Learned estimates of DFT results for known or invented materials (not calculations).

Crystal, Theory, Remark, ΦBn [eV]
YPb2 on ZnO(0001), ML-r2SCAN with HSE06 band edges, this method failed a lab check, -0.63
GdSi2 on O-terminated diamond(111), ML-r2SCAN with HSE06 band edges, this method failed a lab check; 4f levels left out, 3.10
hafnium trialuminide on a diamond(110) substrate, ML-r2SCAN with HSE06 band edges, this method failed a lab check, 4.36
samarium on a β-Ga2O3(100) substrate, ML-r2SCAN with HSE06 band edges, this method failed a lab check; 4f levels left out, 0.05